{"formula": "Rh3Pt4", "sg": "I4/mmm", "xc": "ML-r²SCAN", "shear modulus [GPa]": 111}
{"formula": "Ti6MnAlSe2Br19 (10-11) surface", "sg": "P3", "xc": "ML-r2SCAN+rVV10", "surface energy [J m-2]": 0.23}